Learned estimates of DFT results

Compound & Symmetry & Functional & Phonon-limited resistivity at 300 K [μΩ cm] \\
\hline
EuAg & Pm-3m, #221 & ML-DFT-PBEsol & 14 \\
YFe2Ba2 & I4/mmm & ML-DFT-PBEsol & 76 \\
TiCu3 & I4/mmm & ML-DFT-r2SCAN & 19 \\
MoFe$_2$Ni & I-4m2, #119 & ML-DFT-PBEsol & 18 \\